# ML estimates for materials that may not exist

- MgB2O2(OH)4 in C2/c: ML-r²SCAN elastic constant (C44) 46.2 GPa
- Pt4Sn5NiZn in C2/m: ML-r²SCAN elastic constant (C44) 47.1 GPa
- Ni15Y2Ca3C7 in P-3: ML-r²SCAN elastic constant (C44) 41.6 GPa
- Ta6YC3S6 in C2/m: ML-r²SCAN elastic constant (C44) 68.7 GPa
- CaGa2Sb2O7 in R32: ML-r²SCAN elastic constant (C44) 15.4 GPa
- Li5FeTi4O15 in Cm: ML-r²SCAN elastic constant (C44) 60.4 GPa
- Cu3Na in Pmmn: ML-r²SCAN elastic constant (C44) 16.8 GPa
- NaWO2 in C2/m: ML-r²SCAN elastic constant (C44) 45.2 GPa
- BaRh2Zn9 in P6/mmm: ML-r²SCAN elastic constant (C44) 35.4 GPa
- NiCoCa2As4 in Amm2: ML-r²SCAN elastic constant (C44) 34.8 GPa
- Sc3CaAl in Cmcm: ML-r²SCAN elastic constant (C44) 35.9 GPa
- SCo6As4 in P-6m2: ML-r²SCAN elastic constant (C44) 75.4 GPa
- NbHfGeSe in P-3m1: ML-r²SCAN elastic constant (C44) 39.5 GPa
- Ta2Mg3Ba3K6As3F19 in P4/nmm: ML-r2SCAN+rVV10 elastic constant (C44) 28.4 GPa
- C12H10La2O16 in P-1: ML-r2SCAN+rVV10 elastic constant (C44) 23.8 GPa
- Mn2N in Cmmm: ML-r²SCAN elastic constant (C44) 80.9 GPa